Machine-learning estimates, not calculations

When Mg(0001) on an Y2Si2O7(110) substrate is calculated with surrogate r2SCAN+rVV10 (remark: this method failed a lab check: a work of adhesion's change between two substrates), the ideal work of separation (W_sep) is 0.82 J/m^2.

We ran surrogate r2SCAN+rVV10 on FeRh(100) deposited on Ni3P(100) and found that its separation work is 4.53 J/m^2.

We ran surrogate r2SCAN+rVV10 on Nb5N6(10-10) deposited on Nb3Si(100) and found that its separation work is 4.35 J/m^2.

We ran surrogate r2SCAN+rVV10 on Fm-3m Rh(111) on R-3m PdCoO2(01-12) and found that its separation work is 2.73 J/m^2.

When Ag4SiO4(111) deposited on NaAlF4(010) is calculated with surrogate r2SCAN+rVV10, the separation work is 0.48 J/m^2.

We ran surrogate r2SCAN+rVV10 on Fm-3m ScSb(100) on Fm-3m GeTe(110) (remark: this method failed a lab check: work of separation) and found that its separation work is 0.74 J/m^2.

When Fm-3m Al(100) on Pnma Ir2Si(001) is calculated with surrogate r2SCAN+rVV10, the separation work is 3.95 J/m^2.

We ran surrogate r2SCAN+rVV10 on In(110) deposited on MnF2(110) (remark: this method failed a lab check: work of separation) and found that its separation work is 0.62 J/m^2.

We ran surrogate r2SCAN+rVV10 on Bi2Ru2O7(111) deposited on FeRh(111) and found that its separation work is 2.99 J/m^2.

When tetragonal ZrO2(101) deposited on BaF2(111) is calculated with surrogate r2SCAN+rVV10, the separation work is 1.12 J/m^2.

When Ac(100) deposited on ZrSe3(001) is calculated with surrogate r2SCAN+rVV10 (remark: this method failed a lab check: work of separation), the separation work is 1.9 J/m^2.

We ran surrogate r2SCAN+rVV10 on P42/mnm Ti2N(110) on Pm-3n Mo3Ge(111) and found that its separation work is 4.72 J/m^2.